Surrogate-model predictions

hexagonal rhenium(0001) covered by orthorhombic V6Si5(010); ML-estimated r2SCAN+rVV10; work of separation 4.9 J/m²
nickel(111)–calcium oxide (001) interface; ML-estimated r2SCAN+rVV10 (remark: this method failed a lab check: a work of adhesion's change between two substrates); work of separation 1.1 J/m²
orthorhombic ScAlN2(010) [wurtzite (10-10)] covered by trigonal silica(10-10); ML-estimated r2SCAN+rVV10; work of separation 3.5 J/m²
orthorhombic zirconium digermanide (010) covered by orthorhombic platinum monogermanide (001); ML-estimated r2SCAN+rVV10; work of separation 2.5 J/m²
orthorhombic potassium aurate (010) covered by tetragonal silver aluminum sulfide (101); ML-estimated r2SCAN+rVV10; work of separation 0.4 J/m²
cubic lanthanum(100) covered by orthorhombic scandium monogermanide (111); ML-estimated r2SCAN+rVV10; work of separation 1.9 J/m²
cubic ScPt(110) covered by hexagonal Nb3S4(10-10); ML-estimated r2SCAN+rVV10; work of separation 2 J/m²
hexagonal tungsten mononitride (0001) covered by cubic nickel(100); ML-estimated r2SCAN+rVV10; work of separation 6.1 J/m²
cubic zirconia(111) covered by hexagonal palladium silicide (0001); ML-estimated r2SCAN+rVV10 (remark: this method failed a lab check: work of separation); work of separation 1.2 J/m²
Fm-3m Pt(100) on P42/mnm GeO2(100); ML-estimated r2SCAN+rVV10 (remark: this method failed a lab check: work of separation); work of separation 0.8 J/m²
cubic copper(I) chloride (111)A covered by hexagonal copper(II) sulfide (0001); ML-estimated r2SCAN+rVV10 (remark: this method failed a lab check: work of separation); work of separation 0.5 J/m²
P63/mmc Hf(10-11) on P6/mmm SrAg5(10-10); ML-estimated r2SCAN+rVV10; work of separation 2.7 J/m²
cubic niobium(110) covered by cubic TiIr3(111); ML-estimated r2SCAN+rVV10; work of separation 5.4 J/m²
P63/mmc Tc(10-10) on P63/mmc Ru(10-11); ML-estimated r2SCAN+rVV10; work of separation 5.7 J/m²
Pm-3m RuAl(110) on P-3m1 MgI2(0001); ML-estimated r2SCAN+rVV10 (remark: this method failed a lab check: work of separation); work of separation 0.4 J/m²
trigonal calcium metaantimonate (10-12) covered by orthorhombic Ca3Ti2O7(100); ML-estimated r2SCAN+rVV10; work of separation 1.3 J/m²
cubic zinc telluride (111)A covered by tetragonal FeNi(101); ML-estimated r2SCAN+rVV10 (remark: this method failed a lab check: work of separation); work of separation 1.3 J/m²
orthorhombic nickel diantimonide (101) covered by cubic tantalum(100); ML-estimated r2SCAN+rVV10; work of separation 3 J/m²
rhombohedral KDyS2(10-14) covered by rhombohedral barium hexafluorogermanate (01-12); ML-estimated r2SCAN+rVV10; work of separation 0.6 J/m²
monoclinic Cu2SiS3(010) covered by cubic platinum(111); ML-estimated r2SCAN+rVV10 (remark: this method failed a lab check: work of separation); work of separation 2.1 J/m²
hexagonal magnesium(0001) covered by tetragonal molybdenum disilicide (110); ML-estimated r2SCAN+rVV10; work of separation 2.1 J/m²
P-3m1 MgI2(0001) on I41/amd TbVO4(100); ML-estimated r2SCAN+rVV10; work of separation 0.3 J/m²
rhombohedral magnesium titanate (10-14) covered by tetragonal tin dioxide (100); ML-estimated r2SCAN+rVV10; work of separation 1 J/m²
rhombohedral KYS2(10-14) covered by tetragonal AlGaAs2(112) [zincblende (110)]; ML-estimated r2SCAN+rVV10; work of separation 0.6 J/m²